Within ML-r2SCAN+rVV10 with HSE06 band edges, rhombohedral Al2O3(01-12) grown on cubic BaSnO3(110) is found to have a valence band offset of Al2O3 with respect to BaSnO3 of -0.1 eV.

Within ML-r2SCAN+rVV10 with HSE06 band edges, tetragonal SnO(001) grown on cubic KCl(100), lattice match 2 is found to have a valence band offset of SnO with respect to KCl of 2.9 eV.

Within ML-r2SCAN+rVV10 with HSE06 band edges, trigonal MgBr2(0001) grown on rhombohedral CsICl2(12-32) is found to have a valence band offset of MgBr2 with respect to CsICl2 of -1.4 eV.

Within ML-r2SCAN+rVV10 with HSE06 band edges, P3121 GeO2(10-10) on Pnma Sr3GeO(100) is found to have a valence band offset of GeO2 with respect to Sr3GeO of -4.6 eV.

Within ML-r2SCAN+rVV10 with HSE06 band edges, cubic BaF2(110) grown on cubic ScPtSb(110) is found to have a valence band offset of BaF2 with respect to ScPtSb of -6.7 eV.

Within ML-r2SCAN+rVV10 with HSE06 band edges, P212121 As2O5(100) on P63/mmc MoSe2(0001) is found to have a valence band offset of As2O5 with respect to MoSe2 of -3.5 eV.

Within ML-r2SCAN+rVV10 with HSE06 band edges, rhombohedral Ga2O3(0001) grown on monoclinic Ga2O3(100) is found to have a valence band offset of the film with respect to the substrate of 0.5 eV.

Within ML-r2SCAN+rVV10 with HSE06 band edges, cubic CdTe(110) grown on monoclinic PbTi3O7(100), lattice match 3 is found to have a valence band offset of CdTe with respect to PbTi3O7 of 1.2 eV.

Fm-3m Na2Te(111) on Pm-3m KNiF3(100) was studied in ML-r2SCAN+rVV10 with HSE06 band edges, where its valence band offset of Na2Te with respect to KNiF3 equals 3.0 eV.

Within ML-r2SCAN+rVV10 with HSE06 band edges, rhombohedral KDyS2(10-14) grown on cubic AlAs(110) (remark: 4f levels left out) is found to have a valence band offset of KDyS2 with respect to AlAs of -1.1 eV.

trigonal Si3N4(10-10) grown on cubic RbCl(100) was studied in ML-r2SCAN+rVV10 with HSE06 band edges, where its valence band offset of Si3N4 with respect to RbCl equals 1.5 eV.

cubic AlP(110) grown on palmierite-type Sr3V2O8(0001) was studied in ML-r2SCAN+rVV10 with HSE06 band edges, where its valence band offset of AlP with respect to Sr3V2O8 equals 1.9 eV.